Machine-learning estimates, not calculations

estimated r2SCAN+rVV10 predicts that tetragonal BaZrN$_2$(001) covered by rock-salt ErAs(100) (remark: this method failed a lab check: work of separation) has a work of separation of 1.2 J/m². estimated r2SCAN+rVV10 gives I4/mmm NbGa3(001) on P63/mmc Zr(10-10) a work of separation of 3.55 J/m². estimated r2SCAN+rVV10 predicts that rock-salt KH(100) covered by cubic TaC(100) (remark: this method failed a lab check: work of separation) has a work of separation of 0.68 J/m². estimated r2SCAN+rVV10 predicts that Fm-3m ZrB12(100) on I4/mmm TiGa3(001) has a work of separation of 3.82 J/m². estimated r2SCAN+rVV10 predicts that Imm2 Cu2SnTe3(010) on Cccm SrGa2Te4(010) (remark: this method failed a lab check: work of separation) has a work of separation of 0.41 J/m². estimated r2SCAN+rVV10 predicts that tetragonal Bi$_2$O$_2$Se(112) covered by orthorhombic YGe(001) (remark: this method failed a lab check: work of separation) has a work of separation of 1.95 J/m². estimated r2SCAN+rVV10 gives Bi(0001) on RuO2(110) (rutile structure) (remark: this method has passed no lab check, and failed one on pairs that react) a work of separation of 0.91 J/m². estimated r2SCAN+rVV10 predicts that rhombohedral AgScO$_2$(0001) covered by β-K$_2$SO$_4$(100) has a work of separation of 0.97 J/m². estimated r2SCAN+rVV10 predicts that trigonal CuScS$_2$(11$\bar{2}$0) covered by MAX-phase V$_2$GaC(10$\bar{1}$0) (remark: this method failed a lab check: work of separation) has a work of separation of 1.03 J/m². estimated r2SCAN+rVV10 gives the La(111)–B-terminated MgB$_2$(0001) (aluminium diboride type) interface (remark: this method has passed no lab check, and failed one on pairs that react) a work of separation of 4.39 J/m². estimated r2SCAN+rVV10 gives hexagonal ZrNi$_3$(10$\bar{1}$0) covered by trigonal PtSe$_2$(0001) a work of separation of 2.06 J/m². estimated r2SCAN+rVV10 gives SnSe(100) [Pnma] covered by rhombohedral MgB$_9$N(0001) a work of separation of 0.87 J/m². estimated r2SCAN+rVV10 predicts that cubic GeTe(110) covered by β-Ta$_2$N(11$\bar{2}$$\bar{1}$) (remark: this method failed a lab check: work of separation) has a work of separation of 1.94 J/m². estimated r2SCAN+rVV10 predicts that hexagonal MoSe$_2$(0001) covered by L12 Ni$_3$Si(110) (remark: this method failed a lab check: work of separation) has a work of separation of 1.65 J/m². estimated r2SCAN+rVV10 gives orthorhombic Na$_2$PtO$_2$(010) covered by fcc Cu(111) (remark: this method failed a lab check: work of separation) a work of separation of 1.36 J/m². estimated r2SCAN+rVV10 predicts that L12 ScRh$_3$(110) covered by cubic CoAl(110) has a work of separation of 4.56 J/m². estimated r2SCAN+rVV10 predicts that cubic SiC$_2$N$_4$(100) covered by cubic HfN(100) (remark: this method failed a lab check: work of separation) has a work of separation of 2.39 J/m². estimated r2SCAN+rVV10 predicts that orthorhombic TiSi(110) covered by cubic ScAs(100) has a work of separation of 1.39 J/m². estimated r2SCAN+rVV10 predicts that cubic Rb$_2$Te(111) covered by hexagonal InGaO$_3$(0001) has a work of separation of 0.51 J/m². estimated r2SCAN+rVV10 predicts that orthorhombic SrBi$_2$Ta$_2$O$_9$(100) covered by tetragonal HfH$_2$(101) (remark: this method failed a lab check: work of separation) has a work of separation of 2.47 J/m². estimated r2SCAN+rVV10 gives tetragonal BPO$_4$(100) covered by cubic SrS(100) a work of separation of 0.42 J/m². estimated r2SCAN+rVV10 predicts that cubic PbS(100) covered by tetragonal Cu$_2$ZnSnSe$_4$(100) has a work of separation of 0.38 J/m². estimated r2SCAN+rVV10 gives hexagonal Zr(10$\bar{1}$1) covered by orthorhombic Y$_3$Ge$_5$(011) a work of separation of 3.12 J/m². estimated r2SCAN+rVV10 predicts that orthorhombic V$_3$B$_4$(001) covered by tetragonal CoPt(001) has a work of separation of 4.73 J/m². estimated r2SCAN+rVV10 predicts that I-42d CdSnAs2(100) on Fd-3m ZnGa2O4(100) has a work of separation of 1.38 J/m². estimated r2SCAN+rVV10 gives fcc Al(100) covered by cubic Laves phase PrPt$_2$(100) a work of separation of 3.49 J/m². estimated r2SCAN+rVV10 gives tetragonal CdSnAs$_2$(110) covered by bcc Mo(110) (remark: this method failed a lab check: work of separation) a work of separation of 2.62 J/m². estimated r2SCAN+rVV10 gives the Al(111)–TiC(001) (rock salt type) interface (remark: this method has passed no lab check, and failed one on pairs that react) a work of separation of 2.04 J/m². estimated r2SCAN+rVV10 predicts that trigonal HfTe$_2$(0001) covered by cubic RhSi(111) has a work of separation of 1.45 J/m². estimated r2SCAN+rVV10 gives rhombohedral LaCuO$_2$(01$\bar{1}$2) covered by tetragonal Cu$_2$CdSnS$_4$(001) a work of separation of 0.66 J/m². estimated r2SCAN+rVV10 predicts that Pnnm Ti2Se(010) on Im-3m Mo(110) has a work of separation of 3.85 J/m². estimated r2SCAN+rVV10 predicts that WC-type MoP(0001) covered by cubic Fe(110) has a work of separation of 5.15 J/m².